Machine-learning estimates, not calculations

V5Si3(101) (I4/mcm)/InGaAs2(100) (P-4m2) [zincblende (110)]
functional: ML-estimated r2SCAN+rVV10
remark: this method failed a lab check: work of separation
work of separation: 2.33 J m⁻²

P6/mmm LaCu2(0001) on Fm-3m Li2Se(111)
functional: ML-estimated r2SCAN+rVV10
remark: this method failed a lab check: work of separation
work of separation: 0.95 J m⁻²